In place of calculations or measurements, all entries below give a machine-learned model's estimate of what the named method would yield. Some random noise has been added.

Turning to the first-neighbour pair formed by the Pd interstitial and the Mg-on-Al substitution in AlAs, the ML-estimated HSE06 pair binding energy (energy of the isolated neutral defects minus that of the neutral pair) amounts to 1.6 eV.
Turning to one Si atom in place of a host As atom as a nearest neighbour of interstitial Cr in zinc-blende GaAs, the ML-estimated HSE06 pair dissociation energy (energy needed to split the neutral pair into isolated neutral defects) amounts to 1.5 eV.
The ML-estimated HSE06 functional places the binding energy (neutral pair relative to its separate neutral parts, positive if bound) for a single Cr atom replacing N in the first coordination shell of the Nb_i defect in Si2N2O (Cmc21) at 3.6 eV.
As for Y substituting for W with Sc at a site normally held by W as its nearest neighbour in WS2 (P63/mmc), the pair binding energy (energy of the isolated neutral defects minus that of the neutral pair) with ML-estimated HSE06 comes out at about 0.4 eV.
The defect-pair binding energy that ML-estimated HSE06 assigns to substitutional B on the N site with a single C atom replacing O as its nearest neighbour in Si2N2O (Cmc21) (remark: all defects neutral) is 3.2 eV.
Entry for a single Pd atom replacing In in the first coordination shell of the V_O defect in bixbyite In2O3 (remark: all defects neutral): ML-estimated HSE06 defect-defect binding energy = 0.83 eV.
Turning to Ca on the Al sublattice with Br occupying one N site as its nearest neighbour in wurtzite AlN, the ML-estimated HSE06 pairing energy (isolated neutral defects minus neutral pair, positive if bound) amounts to about 5.1 eV.
The ML-estimated HSE06 result for the association energy (energy released on pairing, with all species neutral) of monolayer WS2 containing Sb on the S sublattice and As on the S sublattice as nearest neighbours is 1.2 eV.
In the ML-estimated HSE06 description of the 1NN complex of the Sb-on-N substitution with the Re_Ga substitutional defect in wurtzite GaN, the defect-pair binding energy (all species neutral, positive for attraction) is 1.8 eV.
System: Cd occupying one W site paired with Ru at an interstitial site at nearest-neighbour distance in WS2 (P63/mmc) (remark: all defects neutral); functional: ML-estimated HSE06; pair binding energy: 1.83 eV.
For a defect pair in zinc-blende GaSb with O occupying one Sb site next to the Mo-on-Ga substitution, we find the ML-estimated HSE06 defect binding energy (pair and separate parts all uncharged, positive means bound) to be 1.37 eV.
The ML-estimated HSE06 number for the binding energy (neutral pair relative to its separate neutral parts, positive if bound) of a defect pair in fluorite CaF2 with an extra Au atom between lattice sites next to a single Ba atom replacing Ca is 0.64 eV.
